Read every value below as a machine-learned estimate of what the stated method would give, not as a calculation or measurement. Some random noise has been added.

Here the binding energy (neutral pair relative to its separate neutral parts, positive if bound) for a complex of one Cl atom in an interstitial position and B at an interstitial site at nearest-neighbour separation in Ge (Fd-3m) is given by ML-HSE06 as 1.50 eV.
The entry for a complex of Ti occupying one Si site and Sc at an interstitial site at nearest-neighbour separation in Si records the ML-HSE06 neutral-state binding energy as 1.4 eV.
Turning to La occupying one Ge site immediately neighbouring an extra Zr atom between lattice sites in SiGe, ordered as zinc blende (the real alloy is random), the ML-HSE06 defect-pair binding energy (all species neutral, positive for attraction) amounts to 2.56 eV.
What does ML-HSE06 give for the interstitial trapping energy (energy before capture minus energy after, neutral charge states throughout) of one vanadium atom in an interstitial position attached to a vacancy whose nearest neighbours include three Sb in Si (Fd-3m)? 1.7 eV.
ML-HSE06 predicts the binding energy for SiGe (F-43m) with Re occupying one Si site sitting right next to a single Cd atom replacing Si (remark: all defects neutral) to be about 0.8 eV.
In this work, the binding energy of the added interstitial for interstitial Cu held at a single C4V defect in Si (remark: all defects neutral) at the ML-HSE06 level is 2.7 eV.
Based on ML-HSE06, the incremental binding energy (separate cluster and interstitial minus the combined complex, all neutral) for the Au_i defect held at the Te3V complex in Si (Fd-3m) is estimated at 2.7 eV.
This section concerns vanadium on the Ge sublattice and Sn substituting for Si side by side in SiGe, ordered as zinc blende (the real alloy is random) (remark: all defects neutral), whose pairwise binding energy in ML-HSE06 is about 0.51 eV.
The table lists the ML-HSE06 defect binding energy (pair and separate parts all uncharged, positive means bound) for the 1NN complex of a single Co atom replacing Ge with the Au interstitial in Ge (Fd-3m) as 1.12 eV.
